Crystal & Symmetry & Case & Theory & Remark & Result \\
\hline
SrHf0.75Zr0.25O3/KNbO3 heterostructure on Sr0.5Pb0.5Zr0.25Ti0.75O3(001) & - & - & an ML model of a dielectric-dependent hybrid + SOC & this method failed a lab check & electron barrier from the first layer into the second -2.92 eV \\
monolayer MoSSe (Se side down) on WSi2(110) & - & - & ML-r2SCAN+rVV10 with HSE06 band edges & this method failed a lab check & electron barrier 0.70 eV \\
Ni(001) on MgAl2O4(001) (spinel structure) & - & - & ML-r2SCAN+rVV10 with HSE06 band edges & - & electron barrier 3.18 eV \\
In0.25Al0.6875Ga0.0625P/Al0.75In0.25P heterostructure on AlAs0.125P0.875(110) & - & - & ML-HSE06 + SOC & this method failed a lab check & electron barrier from the first layer into the second -0.03 eV \\
Na2SbO4(10-10) surface & P-62m & from the bulk band edges & ML-r²SCAN & - & ionization energy 5.93 eV \\
interface between Ba(110) and La-terminated X1 oxyorthosilicate-type La2SiO5(010) & - & - & ML-r2SCAN+rVV10 with HSE06 band edges & - & electron barrier 1.11 eV \\
CuSO3 & P-1 & (010) surface, from the bulk band edges & ML-r²SCAN & - & ionization energy 6.56 eV \\
interface between Au(111) and wurtzite-type GaN(11−20) & - & - & ML-r2SCAN+rVV10 & this method failed a lab check & work of separation 1.38 J/m² \\
Nb2PbO6 & P-31m & at a temperature of 300 K & ML-r²SCAN & - & isotopically pure lattice thermal conductivity 1.90 W/(m K) \\
IrMgBa2O6 & P21/c & - & ML-r2SCAN and HSE06 & - & static dielectric constant 19.3 \\
CaAu5 contact on InAlAs2(001) & - & - & ML-r²SCAN & - & interface energy 0.15 J/m² \\
Zn5CoY6 & Immm & - & ML-r²SCAN & - & formation energy -0.33 eV/atom \\